Estimates for ideal, clean interfaces

At the surrogate r²SCAN+rVV10 level, a LaTe(100)/4H SiC(11-20) stack (remark: this method failed a lab check: work of separation) shows a work of separation of 1.75 J/m².
At the surrogate r²SCAN+rVV10 level, a Gd2BiO2(101)/SrIn2P2(0001) stack (remark: this method failed a lab check: work of separation) shows a work of separation of 1.07 J/m².
At the surrogate r²SCAN+rVV10 level, a Pt3Si(110)/BaBr2(001) stack (remark: this method failed a lab check: work of separation) shows a work of separation of 0.71 J/m².
According to surrogate r²SCAN+rVV10, a LuMg(111)/InSe(0001) (P63/mmc) stack (remark: this method failed a lab check: work of separation) has a work of separation of 2.24 J/m².
At the surrogate r²SCAN+rVV10 level, I4/mmm Y2BiO2(103) on Cmcm YGe3(010) shows a work of separation of 1.55 J/m².
According to surrogate r²SCAN+rVV10, Zr(0001) on Si-ended La2SiO5(010) (X1 oxyorthosilicate structure) (remark: this method failed a lab check: a work of adhesion's change between two substrates) has a work of separation of 1.61 J/m².
At the surrogate r²SCAN+rVV10 level, a ThTe(110)/YScO3(001) stack (remark: this method failed a lab check: work of separation) shows a work of separation of 1.88 J/m².
According to surrogate r²SCAN+rVV10, the interface between Mg(0001) and Sn-ended Ti2SnC(0001) (211 MAX type) (remark: this method has passed no lab check, and failed one on pairs that react) has a work of separation of 1.6 J/m².
At the surrogate r²SCAN+rVV10 level, a LaSb(100)/Ni5Ge3(100) stack shows a work of separation of 2.21 J/m².
At the surrogate r²SCAN+rVV10 level, the interface between Y(0001) and Si-ended Ti3SiC2(0001) (312 MAX type) (remark: this method has passed no lab check, and failed one on pairs that react) shows a work of separation of 3.82 J/m².
According to surrogate r²SCAN+rVV10, the interface between Zr(0001) and TiSi(210) (FeB type) (remark: this method has passed no lab check, and failed one on pairs that react) has a work of separation of 3.42 J/m².
At the surrogate r²SCAN+rVV10 level, a Nb5Te4(110)/cubic BN(100) stack (remark: this method failed a lab check: work of separation) shows a work of separation of 1.25 J/m².
According to surrogate r²SCAN+rVV10, a Ti3Al(0001)/VNi3(112) stack has a work of separation of 4.89 J/m².
At the surrogate r²SCAN+rVV10 level, P63/mmc Os(0001) on P213 OsSi(100) (remark: this method failed a lab check: work of separation) shows a work of separation of 5.08 J/m².
At the surrogate r²SCAN+rVV10 level, a V(100)/SnTe(110) stack (remark: this method failed a lab check: work of separation) shows a work of separation of 2.33 J/m².
According to surrogate r²SCAN+rVV10, a Ti2AlN(0001)/ZrMo2(111) stack has a work of separation of 5.17 J/m².
According to surrogate r²SCAN+rVV10, a cubic HfO2(111)/AlP(110) stack has a work of separation of 1.33 J/m².
According to surrogate r²SCAN+rVV10, a LaRu2(111)/ZrMo2(111) stack has a work of separation of 4.81 J/m².
According to surrogate r²SCAN+rVV10, a V3Sn(100)/Ba3GeO(010) stack (remark: this method failed a lab check: work of separation) has a work of separation of 1.47 J/m².
At the surrogate r²SCAN+rVV10 level, a Ti5Te4(110)/Co2MnSn(111) stack shows a work of separation of 2.32 J/m².
At the surrogate r²SCAN+rVV10 level, a NiB(111)/Sb2Te2Se(0001) stack (remark: this method failed a lab check: work of separation) shows a work of separation of 0.55 J/m².
At the surrogate r²SCAN+rVV10 level, Cmcm TiSi2(010) on Pnma BaH2(001) (remark: this method failed a lab check: work of separation) shows a work of separation of 1.55 J/m².
At the surrogate r²SCAN+rVV10 level, a TiRe(100)/Bi2Te2S(0001) stack (remark: this method failed a lab check: work of separation) shows a work of separation of 2.04 J/m².
According to surrogate r²SCAN+rVV10, Im-3m W(110) on F-43m ZnSe(111)B (remark: this method failed a lab check: work of separation) has a work of separation of 2.2 J/m².